Estimates from a network trained on simulations

When Ba₄SrAg (P2₁/m) is calculated with ML-DFT-r2SCAN, the ΔE_f is -0.05 eV per atom.
When SrCaGe₂ (Pmc2₁) is calculated with ML-DFT-PBEsol, the bulk modulus K is 46.1 GPa.
We ran ML-r²SCAN+rVV10 with HSE06 band edges on P63/mcm Ta5N6(10-10) on R3m GeTe(11-20) (remark: this method failed a lab check) and found that its E_c − E_F at the interface is 0.50 eV.
When the Ti₂AlN–GaN(0001) interface is calculated with ML-DFT-r2SCAN, the interfacial energy γ is -2.02 J m⁻².
When the KSb₀.₇₅Ta₀.₂₅O₃/BaTiO₃ heterojunction grown on Ba₀.₅Sr₀.₅HfO₃(001) is calculated with an ML model of a dielectric-dependent hybrid with spin–orbit coupling (remark: this method failed a lab check), the barrier height for electrons going from KTa₀.₂₅Sb₀.₇₅O₃ to BaTiO₃ is 1.08 eV.
We ran ML-r²SCAN+rVV10 on melt-quenched amorphous Hf₀.₇₉B₀.₂₁O₁.₉ (remark: a learned potential made the glass) and found that its density ρ is 8.31 g/cm3.
We ran ML-DFT-r2SCAN on Na and Tb on each other's sites in Na5Tb4Ge4O16F (I-4) (charge: 0) and found that its formation energy of a close antisite pair is 1.24 eV.
We ran ML-r²SCAN+rVV10 on melt-quenched amorphous In₀.₆₄Ge₀.₂₅Zn₀.₁₁O₁.₅₇ (remark: a learned potential made the glass) and found that its density ρ is 6.18 g/cm3.
When Ti₅Cr₂C₇ (P1̄) is calculated with ML-DFT-r2SCAN, the estimated energy band gap is 0.00 eV.
We ran ML-DFT-r2SCAN on a neutral Ni vacancy in NiCdSi (Pnma) (Ni-rich) and found that its formation energy is 1.50 eV.
When K₁₃Np₃S₂Br₂₂Cl₈ (P2₁/c) is calculated with ML-DFT-HSE06, the estimated energy band gap is 2.20 eV.
We ran ML-DFT-r2SCAN on TiFeIn₂ (P4₁) and found that its ΔE_f is -0.07 eV per atom.
We ran ML-r²SCAN+rVV10 on melt-quenched amorphous La₀.₆₆Al₀.₃₄O₁.₅ (remark: a learned potential made the glass) and found that its per-atom formation energy is -3.57 eV per atom.
We ran ML-HSE06 on a learned potential's paths on Sc vacancy migration in ScSbO₄ (I4₁/amd) (ion charge: 3, path: the easiest) and found that its migration barrier is 2.30 eV.
When the tetragonal Ba₂OTe(001)/HfO₂(010) [Pbca] interface, lattice match 2 is calculated with ML-r²SCAN+rVV10 with HSE06 band edges, the barrier height for holes going from Ba₂OTe to HfO₂ is 2.89 eV.
We ran ML-r²SCAN+rVV10 on a NbS₂ contact to phosphorene monolayer and found that its unrelaxed work of separation W_sep is 0.36 J m⁻².